Estimated by a model fitted to DFT

compound & method & remark & W$_{sep}$ [J/m^2] \\
\hline
marcasite-type CuSe$_{2}$(101)/fcc Cu(111) interface & ML-r2SCAN+rVV10 & - & 1.79 \\
fcc Al(111)/orthorhombic PtGe(011) interface & ML-r2SCAN+rVV10 & - & 1.92 \\
Pnma PdSi(011) on Cmcm CrB(010) & ML-r2SCAN+rVV10 & - & 3.46 \\
I4/mcm Hf2Ge(211) on Pm-3m RuAl(100) & ML-r2SCAN+rVV10 & - & 5.43 \\
rhombohedral NaInSe$_{2}$(10-14)/tetragonal LaOBr(001) interface & ML-r2SCAN+rVV10 & - & 0.44 \\
hexagonal Tc(0001)/bcc Ta(110) interface & ML-r2SCAN+rVV10 & - & 5.29 \\
R-3 ZnGeO3(0001) on P63/mmc MgMoN2(0001) & ML-r2SCAN+rVV10 & - & 2.45 \\
trigonal AlPO$_{4}$(0001)/ilmenite-type CaSnO$_{3}$(0001) interface & ML-r2SCAN+rVV10 & - & 1.91 \\
Amm2 BaTiO3(010) on Fd-3m MgAl2O4(110) & ML-r2SCAN+rVV10 & - & 2.66 \\
Im-3m V(110) on P63/mmc MoSe2(0001) & ML-r2SCAN+rVV10 & this method failed a lab check: work of separation & 1.79 \\
orthorhombic YCuS$_{2}$(100)/tetragonal AgLaOS(102) interface & ML-r2SCAN+rVV10 & - & 0.98 \\
Ca(111) on Ta-ended TaN(0001) (tungsten carbide structure) & ML-r2SCAN+rVV10 & this method has passed no lab check, and failed one on pairs that react & 2.64 \\
tetragonal Zr$_{5}$Te$_{4}$(100)/cubic AlAs(110) interface & ML-r2SCAN+rVV10 & this method failed a lab check: work of separation & 0.89 \\
tetragonal Cr$_{5}$B$_{3}$(112)/orthorhombic RuB$_{2}$(001) interface & ML-r2SCAN+rVV10 & - & 4.74 \\
rhombohedral Ni$_{3}$C(01-12)/CsCl-type TmTl(111) interface & ML-r2SCAN+rVV10 & - & 3.55 \\
cubic K$_{2}$Se(111)/trigonal AlPO$_{4}$(0001) interface & ML-r2SCAN+rVV10 & - & 1.43 \\
NaTl-type LiGa(110)/tetragonal Ba$_{2}$Nb$_{5}$O$_{9}$(001) interface & ML-r2SCAN+rVV10 & - & 1.25 \\
P21212 Pd7Se4(100) on Pmc21 AlGaN2(100) [wurtzite (11-20)] & ML-r2SCAN+rVV10 & this method failed a lab check: work of separation & 1.7 \\
tetragonal Nb$_{3}$Si(100)/perovskite GdScO$_{3}$(110) interface & ML-r2SCAN+rVV10 & this method failed a lab check: work of separation & 2.43 \\
rhombohedral BiAlO$_{3}$(11-20)/fluorite-type HgF$_{2}$(110) interface & ML-r2SCAN+rVV10 & - & 1.95 \\
orthorhombic ZrSi(001)/tetragonal AgGaSe$_{2}$(101) interface & ML-r2SCAN+rVV10 & this method failed a lab check: work of separation & 1.49 \\
β-K$_{2}$SO$_{4}$(001)/rock-salt NaI(100) interface & ML-r2SCAN+rVV10 & - & 0.24 \\
orthorhombic Sr$_{3}$P$_{4}$(100)/cubic BAs(110) interface & ML-r2SCAN+rVV10 & - & 1.11 \\
interface between CuAu(101) and BaF$_{2}$(110) & ML-r2SCAN+rVV10 & this method failed a lab check: a work of adhesion's change between two substrates & 0.44 \\
bcc Ta(100)/cubic ScPtSb(110) interface & ML-r2SCAN+rVV10 & this method failed a lab check: work of separation & 2.72 \\
hexagonal CdSe(11-20)/rock-salt NdN(100) interface & ML-r2SCAN+rVV10 & - & 0.72 \\
hexagonal Zr(0001)/cubic YZn(111) interface & ML-r2SCAN+rVV10 & - & 2.76 \\
monoclinic HfSe$_{3}$(101)/cubic Mg$_{2}$Ge(111) interface & ML-r2SCAN+rVV10 & - & 0.89 \\
cubic Fe(110)/rhombohedral Ni$_{3}$C(01-12) interface & ML-r2SCAN+rVV10 & - & 4.3 \\
cubic ScAl$_{3}$(110)/cubic Ba$_{2}$MgWO$_{6}$(111) interface & ML-r2SCAN+rVV10 & this method failed a lab check: work of separation & 1.75 \\
cubic NbRuSb(110)/pyrochlore La$_{2}$Zr$_{2}$O$_{7}$(110) interface & ML-r2SCAN+rVV10 & - & 1.26 \\
cubic ZrRh$_{3}$(111)/PbFCl-type NdSF(001) interface & ML-r2SCAN+rVV10 & this method failed a lab check: work of separation & 2.03 \\